Machine-learning estimates, not calculations

ML-r²SCAN+rVV10 run on Ag(110) (Fm3̄m)/Rb₂CaH₄(001) (I4/mmm) (remark: this method failed a lab check: work of separation) finished: ideal work of separation (W_sep) = 0.65 J m-2
ML-r²SCAN+rVV10 run on RbI(100) (Fm3̄m)/ZnGa₂Te₄(100) (I4̄) finished: ideal work of separation (W_sep) = 0.14 J m-2
ML-r²SCAN+rVV10 run on PtIn₂(110) (Fm3̄m)/Al(110) (Fm3̄m) finished: ideal work of separation (W_sep) = 1.82 J m-2
ML-r²SCAN+rVV10 run on Au(110) (Fm3̄m)/Mo₅Si₃(110) (I4/mcm) finished: ideal work of separation (W_sep) = 3.18 J m-2
ML-r²SCAN+rVV10 run on R-3m MgCN2(01-12) on P42/mbc SeO2(100) finished: ideal work of separation (W_sep) = 0.52 J m-2
ML-r²SCAN+rVV10 run on Ba₂CaWO₆(110) (I4/m)/InN(112̄0) (P6₃mc) finished: ideal work of separation (W_sep) = 1.87 J m-2
ML-r²SCAN+rVV10 run on Fm-3m Au(100) on F-43m CuI(110) (remark: this method failed a lab check: work of separation) finished: ideal work of separation (W_sep) = 0.92 J m-2
ML-r²SCAN+rVV10 run on Pm-3m HoTl(110) on P4/mmm BaNb4O6(100) finished: ideal work of separation (W_sep) = 2.56 J m-2